amorphous As67Ge11Te22 was studied in ML-r²SCAN+rVV10 (remark: a learned potential made the glass), where its ρ equals 5.06 g/cc. Within ML-r²SCAN+rVV10, amorphous Se71Te29 (remark: a learned potential made the glass) is found to have a ρ of 4.78 g/cc. Within ML-r²SCAN+rVV10, amorphous Al0.41Hf0.3Si0.29OxNy (N/(N+O) = 0.6) (remark: a learned potential made the glass) is found to have a ρ of 5.53 g/cc. amorphous In2O3-SnO2-SiO2 (31.6 mol% In2O3 and 15.8 mol% SiO2, balance SnO2) was studied in ML-r²SCAN+rVV10 (remark: a learned potential made the glass), where its ρ equals 6.25 g/cc. amorphous As27Se25Te48 was studied in ML-r²SCAN+rVV10 (remark: a learned potential made the glass), where its ρ equals 5.16 g/cc. amorphous Ta0.88B0.06Zn0.06O2.35 was studied in ML-r²SCAN+rVV10 (remark: a learned potential made the glass), where its ρ equals 7.22 g/cc. amorphous Ni59W41 was studied in ML-r2SCAN (remark: a learned potential made the glass), where its ρ equals 14.43 g/cc. amorphous GeO2-BaO-Y2O3-Bi2O3 (22.3 mol% BaO, 3.7 mol% Y2O3 and 2.7 mol% Bi2O3, balance GeO2) was studied in ML-r²SCAN+rVV10 (remark: a learned potential made the glass), where its ρ equals 4.80 g/cc. amorphous Ag23As33S44 was studied in ML-r²SCAN+rVV10 (remark: a learned potential made the glass), where its ρ equals 4.74 g/cc. amorphous Al0.6Si0.32Hf0.08OxNy (N/(N+O) = 0.27) was studied in ML-r²SCAN+rVV10 (remark: a learned potential made the glass), where its ρ equals 3.64 g/cc. amorphous Bi2O3-PbO-HfO2 (33.1 mol% HfO2 and 22.7 mol% Bi2O3, balance PbO) was studied in ML-r²SCAN+rVV10 (remark: a learned potential made the glass), where its ρ equals 8.52 g/cc. amorphous Sn0.44Si0.34Y0.22OxNy (N/(N+O) = 0.13) was studied in ML-r²SCAN+rVV10 (remark: a learned potential made the glass), where its ρ equals 5.03 g/cc.